formula	space group	functional	Young's modulus [GPa]
Li4BiI5	C2/m, monoclinic	ML-r2SCAN+rVV10	24.7